Learned estimates of DFT results for materials that may not exist (not simulated directly)

compound, symmetry, theory, intraband plasma frequency [eV]
La4Sb2N2S, C2/m, ML-r²SCAN+rVV10, 1.15